Surrogate-model predictions

Formula  Space group  System  Method  Result
wurtzite GaN  -  F on the N sublattice with the Te_N substitutional defect as its nearest neighbour  estimated HSE06  binding energy (positive if they attract) (Fermi level at mid-gap) -0.56 eV
m-ZrO2  -  nearest-neighbor pair of yttrium in place of one zirconium atom and oxygen substituting for zirconium  ML-predicted HSE06  equilibrium binding energy at mid-gap 0.54 eV
Hf0.5Zr0.5O2 in hafnia's polar orthorhombic form, with Hf and Zr in alternate (001) planes  -  As on the Hf sublattice adjacent to an interstitial Fe atom  ML-estimated HSE06  binding energy (positive if they attract) (Fermi level at the conduction band's bottom) 0.63 eV
diamond-cubic Ge  Fd-3m  complex of As at a Ge site and Zn substituting for Ge  ML-predicted HSE06  reaction energy gain for As_Ge(+1) + Zn_Ge(-2) → As_Ge–Zn_Ge(-1) 0.87 eV